Machine-learning estimates, not calculations

[ML-estimated r2SCAN+rVV10] cubic Cu3TaSe4(110) covered by cubic RbCaF3(110): interface separation energy = 0.58 J m⁻²
[ML-estimated r2SCAN+rVV10] cubic V3Si(100) covered by L12 CuAu3(110): interface separation energy = 3.59 J m⁻²
[ML-estimated r2SCAN+rVV10] trirutile MgSb2O6(001) covered by tetragonal NbTe4(100) (remark: this method failed a lab check: work of separation): interface separation energy = 0.77 J m⁻²
[ML-estimated r2SCAN+rVV10] CuPd(110)/TiSi(210) (FeB structure) interface (remark: this method has passed no lab check, and failed one on pairs that react): work of interfacial separation per unit area = 3.69 J m⁻²
[ML-estimated r2SCAN+rVV10] L12 NbRh3(111) covered by cubic TiIr3(111): interface separation energy = 6.04 J m⁻²
[ML-estimated r2SCAN+rVV10] rhombohedral ZrCl2(0001) covered by orthorhombic CoB(001) (remark: this method failed a lab check: work of separation): interface separation energy = 0.45 J m⁻²
[ML-estimated r2SCAN+rVV10] cubic ZnS(110) covered by rhombohedral RbTmS2(0001): interface separation energy = 0.2 J m⁻²
[ML-estimated r2SCAN+rVV10] Sc(0001)/LiCl(001) (rock salt structure) interface (remark: this method failed a lab check: a work of adhesion's change between two substrates): work of interfacial separation per unit area = 0.58 J m⁻²